crystal	space group	case	theory	migration barrier [eV]
Ti₂SrO₅	C2/m, No. 12	strontium vacancy (Vac_Sr) diffusion, ion charge: 2, path: the easiest	ML-HSE06 on a learned potential's paths	2.37